Estimates for ideal, clean interfaces

Formula & Functional & Remark & Work per unit area to separate the interface into two free surfaces [J/m2] \\
\hline
hexagonal HfB$_2$(0001) deposited on CsCl-type VTc(111) & ML-estimated r2SCAN+rVV10 & - & 4.9 \\
TaN(10-10) [P-62m] deposited on SnSe(111) [Cmcm] & ML-estimated r2SCAN+rVV10 & this method failed a lab check: work of separation & 2.3 \\
Fm-3m Ag(100) on Pm-3m ScPd3(100) & ML-estimated r2SCAN+rVV10 & - & 3.3 \\
olivine-type BeAl$_2$O$_4$(101) deposited on orthorhombic perovskite NaMgF$_3$(010) & ML-estimated r2SCAN+rVV10 & - & 1.9 \\
orthorhombic CoB(110) deposited on cubic ScAl$_3$(111) & ML-estimated r2SCAN+rVV10 & - & 3.6 \\
trigonal Ti$_2$O(0001) deposited on CaF2-type NiSi$_2$(111) & ML-estimated r2SCAN+rVV10 & - & 4 \\
orthorhombic AlTaO$_4$(010) deposited on cubic AlP(110) & ML-estimated r2SCAN+rVV10 & - & 0.7 \\
tetragonal TaO$_2$(100) deposited on face-centered cubic Pb(110) & ML-estimated r2SCAN+rVV10 & - & 0.4 \\
hexagonal ZrNi$_3$(0001) deposited on orthorhombic InSbS$_3$(001) & ML-estimated r2SCAN+rVV10 & this method failed a lab check: work of separation & 2.3 \\
cubic LaMg$_2$(100) deposited on hexagonal Ta$_5$N$_6$(0001) & ML-estimated r2SCAN+rVV10 & - & 2.6 \\
Ibam SiSe2(010) on F-43m ZnTe(100) & ML-estimated r2SCAN+rVV10 & - & 0.3 \\
CrSi2-type NbGe$_2$(10-10) deposited on tetragonal MnF$_2$(100) & ML-estimated r2SCAN+rVV10 & this method failed a lab check: work of separation & 1.3 \\